Properties predicted by machine learning for known or invented materials:

Calculations on ReRhAlSi₂ (C2/m, #12) with ML-r2SCAN, quasi-harmonic to first order yield a r²SCAN orientation-averaged coefficient of linear thermal expansion at 300 K of 7.2 ×10⁻⁶ K⁻¹.